Compound	Symmetry	Theory	Smallest intraband plasma frequency [eV]
Sr3Ca3Si6Bi2Rh7	C2/m	ML-r2SCAN+rVV10	1.50
monoclinic Sc2Hf4N3S3	C2/c	ML-DFT (r2SCAN)	2.38
tetragonal CuZn2Ga2	I4/mmm	ML-DFT (r2SCAN)	7.41
tetragonal TiMo4Rh5	P4/mmm	ML-DFT (r2SCAN)	5.54
monoclinic Sc2RhAu6	C2/m	ML-DFT (r2SCAN)	3.55
tetragonal ZrFe2Ge2	I4/mmm	ML-DFT (r2SCAN)	3.04
Y2Rh2Sb	C2	ML-DFT (r2SCAN)	1.80
Sc6Pd2Ag	Immm	ML-DFT (r2SCAN)	1.32
Ca4SnBiO	Cmcm	ML-r2SCAN+rVV10	1.73
trigonal Zr6Sc3Zn7Ga4Ni3	P3m1	ML-DFT (r2SCAN)	1.30
triclinic Eu4MgTi3O12	P-1	ML-DFT (r2SCAN)	0.25
tetragonal ThRuGe3	I4mm	ML-DFT (r2SCAN)	3.26
orthorhombic V4IrC2	Cmcm	ML-DFT (r2SCAN)	2.44
monoclinic Y3Ga4Ge7	C2/m	ML-DFT (r2SCAN)	2.21
rhombohedral AgCoTe2	R-3m	ML-r2SCAN+rVV10	1.47
CuNb3Se6	P63/mcm	ML-DFT (r2SCAN)	1.45
tetragonal LaCa4Ni5	P4/mmm	ML-DFT (r2SCAN)	2.98
orthorhombic MoInRh4	Amm2	ML-DFT (r2SCAN)	2.96
tetragonal ZrNiGeP	P4/nmm	ML-DFT (r2SCAN)	2.60
orthorhombic Fe2IrAl	Immm	ML-DFT (r2SCAN)	4.46
tetragonal Ti5Cr10Fe3Ge18	I4/m	ML-DFT (r2SCAN)	1.12
Hf4Zr5Sc6Ta5Mn4Al6	Amm2	ML-DFT (r2SCAN)	1.12
orthorhombic Ca6Au5Sb	Cmmm	ML-DFT (r2SCAN)	3.17
orthorhombic MgAl4Sn3	Immm	ML-DFT (r2SCAN)	6.34